Estimated by a model fitted to DFT

## GaSb in F-43m, interstitial P diffusion, zinc-blende, singly positive
estimated DFT-HSE06 results
migration barrier: 0.7 eV

## wurtzite OZn, Be–Ti defect pair (Be<sub>Zn</sub>–Ti<sub>Zn</sub>)
ML-DFT-HSE06 results
E<sub>bind</sub> for (Be<sub>Zn</sub>–Ti<sub>Zn</sub>)<sup>••</sup> formed from Be<sub>Zn</sub><sup>×</sup> + Ti<sub>Zn</sub><sup>••</sup> (positive = bound): 0.13 eV

## monoclinic HfO2 in P21/c, Ti on Hf's site next to interstitial Co
ML-estimated DFT-HSE06 results
E<sub>bind</sub> for neutral defects (positive = bound): 1.06 eV

## HfZrO4 in Pc, interstitial Cr next to interstitial Hf, an ordered alloy
estimated DFT-HSE06 results
E<sub>bind</sub> for (Cr<sub>i</sub>–Hf<sub>i</sub>)<sup>•••</sup> formed from Cr<sub>i</sub><sup>×</sup> + Hf<sub>i</sub><sup>•••</sup> (positive = bound): 0.82 eV

## alpha-BeO, Cl–Mo defect pair (Cl<sub>O</sub>–Mo<sub>Be</sub>)
surrogate DFT-HSE06 results
E<sub>bind</sub> for (Cl<sub>O</sub>–Mo<sub>Be</sub>)′′′ formed from Cl<sub>O</sub>′ + Mo<sub>Be</sub>′′ (positive = bound): 2.23 eV

## α-Al2O3 in R-3c, Na on Al's site next to a vacancy of O
ML-predicted DFT-HSE06 results
E<sub>bind</sub> for (Na<sub>Al</sub>–V<sub>O</sub>)′′ formed from Na<sub>Al</sub>′′ + V<sub>O</sub><sup>×</sup> (positive = bound): 0.61 eV

## O<sub>2</sub>Ti in P4<sub>2</sub>/mnm, interstitial Mn diffusion, rutile, net charge 0
ML-estimated DFT-r2SCAN results
migration barrier: 0.79 eV

## 3C-CSi, Au–Cu defect pair (Au<sub>Si</sub>–Cu<sub>i</sub>)
estimated DFT-HSE06 results
E<sub>bind</sub> for (Au<sub>Si</sub>–Cu<sub>i</sub>)<sup>×</sup> formed from Au<sub>Si</sub>′ + Cu<sub>i</sub><sup>•</sup> (positive = bound): 1.25 eV

## GaInO<sub>4</sub>Zn in P2/m, Zn–vacancy defect pair (Zn<sub>Ga</sub>–V<sub>Zn</sub>), alloy with ordered site occupancy
estimated DFT-HSE06 results
E<sub>bind</sub> for (Zn<sub>Ga</sub>–V<sub>Zn</sub>)′′′ formed from Zn<sub>Ga</sub>′ + V<sub>Zn</sub>′′ (positive = bound): -0.69 eV

## β-Ga<sub>2</sub>O<sub>3</sub> in C2/m, vacancy–C defect pair (V<sub>Ga</sub>–C<sub>i</sub>)
surrogate DFT-HSE06 results
E<sub>bind</sub> for (V<sub>Ga</sub>–C<sub>i</sub>)<sup>••</sup> formed from V<sub>Ga</sub><sup>×</sup> + C<sub>i</sub><sup>••</sup> (positive = bound): 4.12 eV

## c-Si, Ag–Cr defect pair (Ag<sub>Si</sub>–Cr<sub>i</sub>)
ML-estimated DFT-HSE06 results
remark: shallow levels aren't counted
(+/0) charge transition level above the VBM: 0.41 eV

## InP in F-43m, interstitial N diffusion, zinc-blende, triply negative
ML-predicted DFT-HSE06 results
migration barrier: 1.63 eV

## bixbyite In<sub>2</sub>O<sub>3</sub>, Re–Sc defect pair (Re<sub>In</sub>–Sc<sub>In</sub>)
ML-estimated DFT-HSE06 results
E<sub>bind</sub> for neutral defects (positive = bound): 0.15 eV

## α-quartz O<sub>2</sub>Si in P3<sub>2</sub>21, Be–K defect pair (Be<sub>Si</sub>–K<sub>i</sub>)
ML-predicted DFT-HSE06 results
E<sub>bind</sub> for (Be<sub>Si</sub>–K<sub>i</sub>)<sup>×</sup> formed from Be<sub>Si</sub>′ + K<sub>i</sub><sup>•</sup> (positive = bound): 1.9 eV

## alpha-quartz GeO2 in P3121, Fe on Ge's site next to Si on O's site
ML-estimated DFT-HSE06 results
remark: shallow levels aren't counted
(4+/3+) charge transition level above the VBM: 1.21 eV

## SeZn in F-43m, interstitial Ti diffusion, zinc-blende, doubly positive
ML-estimated DFT-r2SCAN results
migration barrier: 1.21 eV

## Y2O3 in Ia-3, As migration by the vacancy mechanism, bixbyite, on Y's site, paired with a vacancy of Y, charge -1
ML-estimated DFT-HSE06 results
migration barrier: 2.85 eV

## TeZn in F-43m, V<sub>Zn</sub>-mediated Re<sub>Zn</sub> diffusion, zinc-blende, triply positive
surrogate DFT-r2SCAN results
migration barrier: 1.98 eV

## wurtzite GaN in P63mc, P on Ga's site next to Se on N's site
surrogate DFT-HSE06 results
remark: shallow levels aren't counted
(3+/+) charge transition level above the VBM: 1.96 eV

## tungstenite (S<sub>2</sub>W) in P6<sub>3</sub>/mmc, Hf–La defect pair (Hf<sub>W</sub>–La<sub>W</sub>)
ML-estimated DFT-HSE06 results
remark: shallow levels aren't counted
(0/-) charge transition level below the CBM: 1.32 eV

## hexagonal La2O3 in P-3m1, C on O's site next to a vacancy of La
ML-predicted DFT-HSE06 results
remark: shallow levels aren't counted
(5+/3+) charge transition level above the VBM: 0.96 eV

## 2H-WSe2 in P63/mmc, interstitial H next to interstitial Se
estimated DFT-HSE06 results
remark: shallow levels aren't counted
(+/0) charge transition level above the VBM: 1.14 eV

## O<sub>2</sub>Zr in P4<sub>2</sub>/nmc, interstitial In diffusion, tetragonal, singly positive
ML-DFT-r2SCAN results
migration barrier: 1.39 eV

## O<sub>4</sub>SiZr in I4<sub>1</sub>/amd, Sr–Fe defect pair (Sr<sub>Zr</sub>–Fe<sub>i</sub>)
ML-estimated DFT-HSE06 results
remark: shallow levels aren't counted
(-/2-) charge transition level above the VBM: 5.07 eV

## MgO in Fm-3m, Re–Li defect pair (Re<sub>Mg</sub>–Li<sub>i</sub>)
surrogate DFT-HSE06 results
E<sub>bind</sub> for E<sub>F</sub> at the CBM (positive = bound): 1.08 eV

## N<sub>2</sub>OSi<sub>2</sub> in Cmc2<sub>1</sub>, Cu–Cu defect pair (Cu<sub>i</sub>–Cu<sub>i</sub>)
surrogate DFT-HSE06 results
E<sub>bind</sub> for E<sub>F</sub> at midgap (positive = bound): -0.47 eV

## wurtzite AlN in P63mc, Hf on Al's site next to interstitial O
ML-DFT-HSE06 results
E<sub>bind</sub> for E<sub>F</sub> at the CBM (positive = bound): 1.18 eV

## GaP in F-43m, interstitial Co diffusion, zinc-blende, net charge 0
ML-DFT-r2SCAN results
migration barrier: 0.39 eV

## Si3N4 in P63/m, vanadium migration by the interstitial mechanism, β-phase, charge 0
ML-predicted DFT-HSE06 results
migration barrier: 0.67 eV

## zinc-blende GeSi, Na–O defect pair (Na<sub>Si</sub>–O<sub>i</sub>), alloy with ordered site occupancy
ML-DFT-HSE06 results
remark: shallow levels aren't counted
(+/0) charge transition level below the CBM: 1.05 eV

## CaF<sub>2</sub> in Fm-3m, Be–F defect pair (Be<sub>Ca</sub>–F<sub>i</sub>)
surrogate DFT-HSE06 results
E<sub>bind</sub> for (Be<sub>Ca</sub>–F<sub>i</sub>)<sup>×</sup> formed from Be<sub>Ca</sub><sup>×</sup> + F<sub>i</sub><sup>×</sup> (positive = bound): 0.76 eV

## AlLaO<sub>3</sub> in R-3c, interstitial Pd diffusion, rhombohedral, doubly positive
ML-DFT-HSE06 results
migration barrier: 2.24 eV